A fitted model's guesses for real and hypothetical materials (not first-principles results).

crystal; method; remark; energy of formation (E_form) [eV per atom]
a-Al-Mg-La-Si-O (cation ratio Al:Mg:La:Si = 52:28:15:5); ML-DFT (r2SCAN); a learned potential made the glass; -3.2
amorphous germanium-arsenic-selenium-sulfur (20 at.% Ge, 42 at.% As, 7 at.% Se and 31 at.% S); ML-r²SCAN+D3; a learned potential made the glass; -0.1
a-Ga31.1Sr16O33.3N19.6; ML-DFT (r2SCAN); a learned potential made the glass; -1.9
a-Si-La-Ti-O (cation ratio Si:La:Ti = 72:14:14); ML-DFT (r2SCAN); a learned potential made the glass; -3.1
amorphous Ge26Si13Te61; ML-r²SCAN+D3; a learned potential made the glass; 0.1
a-Si29.5Sr10.9O39.4N20.3; ML-DFT (r2SCAN); a learned potential made the glass; -2.4
a-Si28.3Sr7.8Sc2.7O46.5N14.7; ML-DFT (r2SCAN); a learned potential made the glass; -2.6
amorphous Si97Sc3 oxide; ML-DFT (r2SCAN); a learned potential made the glass; -2.9
amorphous silicon-antimony-sulfur (17 at.% Si, 57 at.% Sb and 26 at.% S); ML-r²SCAN+D3; a learned potential made the glass; -0.1
a-La17.9Si16.2Sr8.5O36.1N21.2; ML-DFT (r2SCAN); a learned potential made the glass; -2.6
amorphous germanium-silicon-tellurium (14 at.% Ge, 10 at.% Si and 76 at.% Te); ML-r²SCAN+D3; a learned potential made the glass; 0.1
amorphous silicon-selenium (85 at.% Si and 15 at.% Se); ML-r²SCAN+D3; a learned potential made the glass; -0.3
a-Si-Al-Ta-O (cation ratio Si:Al:Ta = 73:22:5); ML-DFT (r2SCAN); a learned potential made the glass; -2.9
amorphous germanium-silicon-tellurium-selenium (23 at.% Ge, 8 at.% Si, 57 at.% Te and 12 at.% Se); ML-r²SCAN+D3; a learned potential made the glass; 0.0
a-Si27.8La8.2Sr3.1O40.1N20.7; ML-DFT (r2SCAN); a learned potential made the glass; -2.5
a-Sr-Al-Si-O (cation ratio Sr:Al:Si = 53:24:23); ML-DFT (r2SCAN); a learned potential made the glass; -3.2
amorphous Si49Ti46Y5 oxynitride with 20% N; ML-DFT (r2SCAN); a learned potential made the glass; -2.6
amorphous gallium-silicon-arsenic-selenium (6 at.% Ga, 5 at.% Si, 41 at.% As and 48 at.% Se); ML-r²SCAN+D3; a learned potential made the glass; -0.1
amorphous Si55La45 oxynitride with 28% N; ML-DFT (r2SCAN); a learned potential made the glass; -2.8
a-Ge3S5O2; ML-r²SCAN+D3; a learned potential made the glass; -0.6
amorphous germanium-silicon-selenium-sulfur (36 at.% Ge, 7 at.% Si, 12 at.% Se and 45 at.% S); ML-r²SCAN+D3; a learned potential made the glass; -0.3
amorphous Al47Se46Ti7 oxide; ML-DFT (r2SCAN); a learned potential made the glass; -2.4
amorphous Ge17Se65As18; ML-r²SCAN+D3; a learned potential made the glass; -0.1
amorphous germanium-selenium-sulfur (22 at.% Ge, 63 at.% Se and 15 at.% S); ML-r²SCAN+D3; a learned potential made the glass; -0.1